Formula	Symmetry	System	Functional	Remark	Result
Pd in Ti at 550 K	-	-	ML-DFT (r2SCAN)	-	grain boundary segregation free energy -0.33 eV
orthorhombic sodium lanthanum gallium sulfide NaLaGa₄S₈	Fddd, no. 70	point defect Mg_Ga, growth conditions giving the lowest defect formation energy	ML-r²SCAN with HSE06 band edges	further charges may be stable	formation energy for E_F in the middle of the band gap 0.54 eV
Y4VCu2O10	Imma	-	ML-r²SCAN+U	-	rigidity modulus 67 GPa
tetragonal Sc₅Pd₄Ir intermetallic	P4/mmm, no. 123	-	ML-DFT (r2SCAN)	-	intraband plasma frequency 5.66 eV
In₀.₅Ga₀.₅As/GaAs₀.₁₈₇₅P₀.₈₁₂₅ interface, (001) orientation, at the in-plane lattice constant of AlAs₀.₉₃₇₅Sb₀.₀₆₂₅	-	-	ML-HSE06+SOC	this method failed a lab check	conduction band discontinuity ΔE_c (positive if higher in GaAs₀.₁₈₇₅P₀.₈₁₂₅) 0.44 eV
tetragonal yttrium magnesium silicide Y₂MgSi₃	P4/mmm, no. 123	-	ML-DFT (r2SCAN)	-	predicted bandgap 0.00 eV
rhombohedral mercury chromium bromide HgCrBr₃	R3̄, no. 148	-	ML-r²SCAN+U+rVV10	without LO-TO splitting	highest optical phonon frequency at Γ 280 cm-1
film of BeF₂ (101̄0) (P3₁21) on Ga (100) (Cmce)	-	-	ML-r²SCAN+rVV10	this method failed a lab check	work of separation W_sep 0.52 J/m^2
single-layer GeS in contact with Pb (111)	-	-	ML-r²SCAN+rVV10 with HSE06 band edges	this method failed a lab check	Schottky barrier height for electrons 0.83 eV
hexagonal K₂Be₂AsP	P6̄m2, no. 187	-	ML-r²SCAN+rVV10	-	electron effective mass 0.67 m₀
W–Ta metallic glass (93 at.% W and 7 at.% Ta)	-	-	ML-DFT (r2SCAN)	a learned potential made the glass	static dielectric constant 17.3
hexagonal strontium hexagallate	P6₃mc, no. 186	-	ML-DFT (r2SCAN)	-	Tr(κ_L)/3 of the isotopically pure material at 300 K (BTE, r2SCAN functional) 2.20 W/m-K
tetragonal Mg₅Se₄Au	P4/mmm, no. 123	-	ML-DFT (r2SCAN)	-	predicted bandgap 0.00 eV
Al3GeB5	P-6m2	-	ML-DFT (r2SCAN)	-	predicted bandgap 0.00 eV
monoclinic strontium palladium nitride SrPd₃N	Cm, no. 8	-	ML-DFT (r2SCAN)	-	formation enthalpy -0.38 eV atom⁻¹
In₀.₁₂₅Al₀.₇₅Ga₀.₁₂₅N/In₀.₂₅Al₀.₇₅N interface, (0001) orientation, at the in-plane lattice constant of GaN	-	-	ML-HSE06+SOC	this method failed a lab check	conduction band discontinuity ΔE_c (positive if higher in In₀.₂₅Al₀.₇₅N) -0.42 eV
monoclinic RbB(SO₄)₂	P2₁/c, no. 14	-	ML-r²SCAN+U	-	rigidity modulus 12.5 GPa
tetragonal cesium barium protactinium sulfide CsBaPaS₄	I4mm, no. 107	-	ML-r²SCAN+rVV10	-	hole effective mass 1.04 m₀
Mg3ZnTe4	I-42m	neutral Mg vacancy, Mg-rich	ML-r²SCAN+rVV10	-	energy of formation 4.26 eV
film of TaB₂ (0001) (P6/mmm) on AlInP₂ (001) (P4̄m2) [zincblende (100)]	-	-	ML-r²SCAN+rVV10	this method failed a lab check	work of separation W_sep 2.68 J/m^2
ZnSi2O5	Pc	-	ML-r²SCAN0	-	static k value 4.40
tetragonal Al₂GeTe	I4̄2d, no. 122	point defect N_Te	an ML model of the study of a defect (r²SCAN+rVV10, against HSE06's band edges)	further charges may be stable	E_form (mid-gap Fermi level, growth conditions favoring the defect) 2.68 eV
Rh2ZnSi	P4/mmm	-	ML-DFT (r2SCAN)	-	intraband plasma frequency 5.30 eV
orthorhombic Ba₂CuAu intermetallic	Amm2, no. 38	-	ML-DFT (r2SCAN)	-	rigidity modulus 11.5 GPa